## P-4m2 Si3Ge(210) [diamond structure (310)] on P-3m1 SrZn2P2(10-11)
ML-r2SCAN+rVV10 with HSE06 band edges results
VBO (Si3Ge relative to SrZn2P2): 0.23 eV

## Mg2Si(111) [Fm-3m]/AgAlS2(110) [I-42d]
ML-r2SCAN+rVV10 with HSE06 band edges results
VBO (Mg2Si relative to AgAlS2): 1.80 eV

## CdCN2(11-20) [R-3m]/Cu2HgGeS4(110) [I-42m]
ML-r2SCAN+rVV10 with HSE06 band edges results
VBO (CdCN2 relative to Cu2HgGeS4): -0.52 eV

## Cu2SiSe3(010) [Cc]/HoAuSn(110) [F-43m]
ML-r2SCAN+rVV10 with HSE06 band edges results
remark: 4f levels left out
VBO (Cu2SiSe3 relative to HoAuSn): -0.78 eV

## SrMoO4(001) [I4_1/a]/Lu2O3(110) [Ia-3]
ML-r2SCAN+rVV10 with HSE06 band edges results
VBO (SrMoO4 relative to Lu2O3): -1.28 eV

## MnS(100) [Fm-3m]/TaON(100) [P2_1/c]
ML-r2SCAN+rVV10 with HSE06 band edges results
VBO (MnS relative to TaON): 1.58 eV

## Cs2HgO2(110) [I4/mmm]/C(111) [Fd-3m], fit 2
ML-r2SCAN+rVV10 with HSE06 band edges results
VBO (Cs2HgO2 relative to C): 0.51 eV

## HfSiO4(101) [I4_1/amd]/GaGeTe(0001) [R-3m]
ML-r2SCAN+rVV10 with HSE06 band edges results
VBO (HfSiO4 relative to GaGeTe): -2.23 eV

## KErTe2(10-11) [R-3m]/CaO(100) [Fm-3m]
ML-r2SCAN+rVV10 with HSE06 band edges results
remark: 4f levels left out
VBO (KErTe2 relative to CaO): 0.66 eV

## KBr(100) [Fm-3m]/TiO2(110) [P4_2/mnm]
ML-r2SCAN+rVV10 with HSE06 band edges results
VBO (KBr relative to TiO2): 0.80 eV

## TiS3(10-1) [P2_1/m]/HfGeO4(001) [I4_1/a]
ML-r2SCAN+rVV10 with HSE06 band edges results
VBO (TiS3 relative to HfGeO4): 3.49 eV

## R-3m KYS2(10-14) on P42/mnm TiO2(110)
ML-r2SCAN+rVV10 with HSE06 band edges results
VBO (KYS2 relative to TiO2): 1.86 eV

## RbBr(100) [Fm-3m]/BaTiO3(11-20) [R3m], fit 2
ML-r2SCAN+rVV10 with HSE06 band edges results
VBO (RbBr relative to BaTiO3): -0.23 eV

## GeTe(111) [Fm-3m]/Se2O5(10-1) [P2_1]
ML-r2SCAN+rVV10 with HSE06 band edges results
VBO (GeTe relative to Se2O5): 3.47 eV

## YF3(101) [Pnma]/RbDyO2(10-14) [R-3m], fit 4
ML-r2SCAN+rVV10 with HSE06 band edges results
remark: 4f levels left out
VBO (YF3 relative to RbDyO2): -4.36 eV

## GaP(110) [F-43m]/K2Se(110) [Fm-3m]
ML-r2SCAN+rVV10 with HSE06 band edges results
VBO (GaP relative to K2Se): 1.24 eV

## TlInS2(0001) [P6_3/mmc]/IrF3(10-14) [R-3c]
ML-r2SCAN+rVV10 with HSE06 band edges results
VBO (TlInS2 relative to IrF3): 0.42 eV

## Lu2WO6(001) [P2/c]/CuInS2(110) [I-42d]
ML-r2SCAN+rVV10 with HSE06 band edges results
VBO (Lu2WO6 relative to CuInS2): -2.78 eV

## CuInSe2(110) [I-42d]/AuF3(010) [Pnma]
ML-r2SCAN+rVV10 with HSE06 band edges results
VBO (CuInSe2 relative to AuF3): 1.81 eV

## Ca4P2O(001) [I4/mmm]/AlGaAs2(100) [P-4m2] [zincblende (110)]
ML-r2SCAN+rVV10 with HSE06 band edges results
VBO (Ca4P2O relative to AlGaAs2): -0.35 eV

## MoTe2(0001) [P6_3/mmc]/Li2Te(111) [Fm-3m]
ML-r2SCAN+rVV10 with HSE06 band edges results
VBO (MoTe2 relative to Li2Te): -0.35 eV

## I-42d CuGaSe2(101) on P-421m AgYTe2(001)
ML-r2SCAN+rVV10 with HSE06 band edges results
VBO (CuGaSe2 relative to AgYTe2): -0.26 eV

## Bi2SiO5(110) [Cmc2_1]/CdS(110) [F-43m]
ML-r2SCAN+rVV10 with HSE06 band edges results
VBO (Bi2SiO5 relative to CdS): -0.83 eV

## Bi2Se3O10(100) [C2/c]/Cs2HgO2(001) [I4/mmm]
ML-r2SCAN+rVV10 with HSE06 band edges results
VBO (Bi2Se3O10 relative to Cs2HgO2): -3.72 eV

## P63mc ZnO(0001)A on P63mc ZnO(0001)A, fit 2
ML-r2SCAN+rVV10 with HSE06 band edges results
VBO (film relative to the substrate): 0.08 eV

## ZnTe(100) [F-43m]/BaTiO3(110) [P4mm]
ML-r2SCAN+rVV10 with HSE06 band edges results
VBO (ZnTe relative to BaTiO3): 2.88 eV

## SrCaSi(100) [Pnma]/Ca4Sb2O(001) [I4/mmm], fit 2
ML-r2SCAN+rVV10 with HSE06 band edges results
VBO (SrCaSi relative to Ca4Sb2O): 0.40 eV

## ScAl3N4(010) [Cm] [wurtzite (11-20)]/Te(10-10) [P3_121], fit 2
ML-r2SCAN+rVV10 with HSE06 band edges results
VBO (ScAl3N4 relative to Te): -1.92 eV

## AuI(001) [P4_2/ncm]/Pb2ZrTiO6(110) [I4mm] [perovskite (100)]
ML-r2SCAN+rVV10 with HSE06 band edges results
VBO (AuI relative to Pb2ZrTiO6): 0.36 eV

## Si3Ge(110) [P-4m2] [diamond structure (100)]/C(111) [Fd-3m]
ML-r2SCAN+rVV10 with HSE06 band edges results
VBO (Si3Ge relative to C): 0.73 eV

## ScAlN2(110) [Pmc2_1] [wurtzite (10-10)]/AgAlTe2(103) [I-42d]
ML-r2SCAN+rVV10 with HSE06 band edges results
VBO (ScAlN2 relative to AgAlTe2): -1.35 eV

## CaCrO4(100) [I4_1/amd]/CaAl4O7(11-1) [C2/c]
ML-r2SCAN+rVV10 with HSE06 band edges results
VBO (CaCrO4 relative to CaAl4O7): -1.12 eV